Estimated by a model fitted to DFT

3C-silicon carbide, complex formed by vanadium in an interstitial position and a boron dopant on a silicon site by ML-HSE -> binding energy of the complex (neutral pair from neutral constituents, isolated defects minus complex) 3.47 eV
wurtzite GaN (P63mc), Mn on Ga's site next to interstitial Mn by surrogate HSE -> binding energy of the complex (Mn_{Ga}′ + Mn_{i}• → (Mn_{Ga}-Mn_{i})×, isolated defects minus complex) 1.52 eV
monoclinic hafnia, Cr_{i} diffusion, net charge 0 by ML-r²SCAN -> migration barrier 2.5 eV
bixbyite indium(III) oxide (Ia-3, cubic), iodine-hafnium pair (I_{O}–Hf_{In}) by ML-estimated HSE -> binding energy of the complex (Hf_{In}• + I_{O}••• → (Hf_{In}-I_{O})••••, isolated defects minus complex) -1.01 eV
LiTaO3 (R3c), Mn migration by the interstitial mechanism, rhombohedral, charge +2 by ML-predicted HSE -> migration barrier 1.51 eV
α-Al2O3 (R-3c), interstitial Cr next to interstitial vanadium (V, which isn't a vacancy) by ML-HSE (remark: shallow levels aren't counted) -> (−1/−2) thermodynamic transition level above the valence band edge 8.03 eV
ceria (CeO2) (Fm-3m), Sc on Ce's site next to Sc on Ce's site by surrogate HSE (remark: shallow levels aren't counted) -> (0/−2) thermodynamic transition level above the valence band edge 1.19 eV
zinc-blende boron nitride, vacancy-magnesium pair (V_{N}–Mg_{B}) by ML-estimated HSE -> binding energy of the complex (Mg_{B}′ + V_{N}•• → (Mg_{B}-V_{N})•, isolated defects minus complex) 3.79 eV
zinc(II) oxide, scandium-nitrogen pair (Sc_{Zn}–N_{O}) by ML-HSE -> binding energy of the complex (neutral pair from neutral constituents, isolated defects minus complex) 1.89 eV
2H-molybdenum disulphide, hydrogen-zirconium pair (H_{i}–Zr_{Mo}) by estimated HSE -> binding energy of the complex (Fermi energy at the valence band edge, isolated defects minus complex) 1.09 eV
baddeleyite (zirconium dioxide), scandium-beryllium pair (Sc_{Zr}–Be_{Zr}) by ML-estimated HSE (remark: shallow levels aren't counted) -> (+1/0) thermodynamic transition level below the conduction band edge 4.49 eV
Cu2O (Pn-3m), W migration by the interstitial mechanism, cuprite, charge +1 by surrogate r²SCAN -> migration barrier 1.16 eV
zinc-blende SiGe (F-43m, cubic), zinc-phosphorus pair (Zn_{Ge}–P_{Ge}), chemically ordered alloy by estimated HSE -> binding energy of the complex (neutral pair from neutral constituents, isolated defects minus complex) 1.74 eV
tetragonal STO, Ta_{i} diffusion, triply positive by ML-estimated r²SCAN -> migration barrier 2.5 eV
C-type scandia, strontium-fluorine pair (Sr_{Sc}–F_{O}) by surrogate HSE -> binding energy of the complex (F_{O}′ + Sr_{Sc}′ → (F_{O}-Sr_{Sc})′′, isolated defects minus complex) 0.17 eV
tetragonal rutile stannic oxide, zinc-beryllium pair (Zn_{Sn}–Be_{Sn}) by estimated HSE -> binding energy of the complex (Be_{Sn}× + Zn_{Sn}′ → (Be_{Sn}-Zn_{Sn})′, isolated defects minus complex) 1.41 eV